Machine-learning estimates, not calculations

## cubic Y2O3, N on the O sublattice and the Zn_Y substitutional defect side by side
surrogate HSE06 results
pair binding energy (N_O(+4) + Zn_Y(+1) → N_O–Zn_Y(+5)): 1.51 eV

## bulk hexagonal BN, Hf_B substitutional defect as a nearest neighbour of the Ca_B substitutional defect
ML-HSE06 results
binding energy of the complex formed via Ca_B(0) + Hf_B(+1) → Ca_B–Hf_B(+1): 1.22 eV

## 4H-silicon carbide, complex of a vanadium interstitial and bismuth incorporated on the silicon sublattice
surrogate hybrid DFT (HSE06) results
remark: shallow levels aren't counted
transition level above valence band (+2/+1): 1.51 eV

## hexagonal La2O3, nearest-neighbor pair of N substituting for O and C in place of one La atom
ML-estimated HSE06 results
remark: shallow levels aren't counted
transition level above valence band (-4/-6): 4.7 eV

## wurtzite ZnO (P63mc), F on the O sublattice and the Ge-on-Zn substitution side by side
ML-HSE06 results
pair binding energy for a Fermi level at the valence band's top: -1.32 eV

## CuAu-I ordered InGaAs2, one Fe atom in place of a host In atom and one Sn atom in place of a host In atom on neighbouring sites, an ordered alloy
surrogate HSE06 results
defect-pair binding energy for Fe_In(0) + Sn_In(+1) → Fe_In–Sn_In(+1): 0.01 eV

## germanium, S-on-Ge substitution and a single Zr atom replacing Ge side by side
surrogate HSE06 results
binding energy for S_Ge(0) + Zr_Ge(0) → S_Ge–Zr_Ge(0): 0.94 eV

## hcp Co, N on interstitial sites
ML-predicted r2SCAN results
hopping barrier for long-range diffusion: 1.09 eV